Approximate values from a learned model for possibly hypothetical materials

According to ML-HSE06 hybrid DFT, the (11-1) surface of CsSe3 (P21/m) (from the bulk band edges) has an ionization potential of 4.7 eV.
At the ML-r2SCAN+rVV10 level, the In1 P1 (21-30) surface (P6_3mc, #186) (from the bulk band edges) shows an ionization potential of 5.3 eV.
According to ML-HSE06 hybrid DFT, the (100) surface of MgZn2BeO4 (I-42m) (from the bulk band edges) has an ionization potential of 7.1 eV.
According to ML-HSE06 hybrid DFT, the Ge2 S3 Sn1 (10-1) surface (P2_1/m, #11) (from the bulk band edges) has an ionization potential of 4.9 eV.
According to ML-HSE06 hybrid DFT, the O4 Rb2 W1 (01-1) surface (P-1, #2) (from the bulk band edges) has an ionization potential of 6.9 eV.
At the ML-r2SCAN+U level, the Cu1 Mn1 O4 V1 (010) surface (Pnma, #62) (from the bulk band edges) shows an ionization potential of 5.4 eV.
At the ML-HSE06 hybrid DFT level, the Ba3 Ni1 O9 Ta2 (10-11) surface (P-3m1, #164) (from the bulk band edges) shows an ionization potential of 6.1 eV.
According to ML-HSE06 hybrid DFT, the Mo1 Pb1 S4 (010) surface (Cmm2, #35) (from the bulk band edges) has an ionization potential of 5.9 eV.
At the ML-r2SCAN meta-GGA level, the (101) surface of SrCaAs4O12 (P21) (from the bulk band edges) shows an ionization potential of 8.0 eV.
At the ML-HSE06 hybrid DFT level, the (0001) surface of LuI3 (R-3) (from the bulk band edges) shows an ionization potential of 6.9 eV.
According to ML-r2SCAN+U, the Cr1 I6 Mg2 (10-1) surface (C2/m, #12) (from the bulk band edges) has an ionization potential of 5.4 eV.
According to ML-HSE06 hybrid DFT, the Br1 O6 Pb2 Sb3 (102) surface (P2_1/m, #11) (from the bulk band edges) has an ionization potential of 6.0 eV.
At the ML-r2SCAN+rVV10 level, the As1 Cd1 Ga1 Se1 (11-20) surface (R3m, #160) (from the bulk band edges) shows an ionization potential of 5.4 eV.
At the ML-HSE06 hybrid DFT level, the Ga1 La3 O6 (0001) surface (R-3, #148) (from the bulk band edges) shows an ionization potential of 5.5 eV.
According to ML-HSE06 hybrid DFT, the (110) surface of MgHfN2 (I41/amd) (from the bulk band edges) has an ionization potential of 4.8 eV.
At the ML-r2SCAN+rVV10 level, the Be1 S2 Zn1 (100) surface (Pmn2_1, #31) (from the bulk band edges) shows an ionization potential of 6.3 eV.
At the ML-HSE06 hybrid DFT level, the (100) surface of Zr2MoO4(PO4)2 (Pbcn) (from the bulk band edges) shows an ionization potential of 9.2 eV.
At the ML-HSE06 hybrid DFT level, the rock salt MgO (110) surface (from the bulk band edges) shows an ionization potential of 6.3 eV.
According to ML-HSE06 hybrid DFT, the Ag2 O3 Si1 (100) surface (Cmc2_1, #36) (from the bulk band edges) has an ionization potential of 6.5 eV.
According to ML-HSE06 hybrid DFT, the (010) surface of RuAsS (P21/c) (from the bulk band edges) has an ionization potential of 5.8 eV.
At the ML-HSE06 hybrid DFT level, the Ca1 Ge1 O3 (210) surface (Pm-3m, #221) (from the bulk band edges) shows an ionization potential of 6.9 eV.
According to ML-r2SCAN meta-GGA, the O8 Ru3 Sr2 (31-1) surface (C2/m, #12) (from the bulk band edges) has an ionization potential of 4.5 eV.
At the ML-HSE06 hybrid DFT level, the C19H12CoN4O4 (010) surface (Cc, #9) (from the bulk band edges) shows an ionization potential of 6.1 eV.
At the ML-r2SCAN meta-GGA level, the O9 Sc1 Ta3 (10-1) surface (P2_1/m, #11) (from the bulk band edges) shows an ionization potential of 7.1 eV.
At the ML-r2SCAN+U level, the Fe5 Nd3 O12 (110) surface (Ia-3d, #230) (from the bulk band edges) (remark: 4f levels left out) shows an ionization potential of 5.8 eV.
According to ML-HSE06 hybrid DFT, the As1 Mg1 P1 Sn1 (10-1) surface (C2, #5) (from the bulk band edges) has an ionization potential of 5.7 eV.
According to ML-r2SCAN+rVV10, the ordered CsIn0.5Ga0.5F3 (11-20) surface (R-3m, #166) (from the bulk band edges) has an ionization potential of 5.8 eV.
At the ML-HSE06 hybrid DFT level, the ordered SnSe0.25S0.75 (-112) surface (P-1, #2) (from the bulk band edges) shows an ionization potential of 5.0 eV.
According to ML-r2SCAN meta-GGA, the Cu1 Ir1 Se4 Si1 (101) surface (Imma, #74) (from the bulk band edges) has an ionization potential of 5.2 eV.
According to ML-r2SCAN meta-GGA, the Al1 Ni1 O6 Te1 (010) surface (Pc, #7) (from the bulk band edges) has an ionization potential of 7.6 eV.
At the ML-HSE06 hybrid DFT level, the (111) surface of PbGe(SbO4)2 (C2/c) (from the bulk band edges) shows an ionization potential of 8.0 eV.
According to ML-HSE06 hybrid DFT, the La4 N6 Se9 Y8 (100) surface (P-1, #2) (from the bulk band edges) has an ionization potential of 5.0 eV.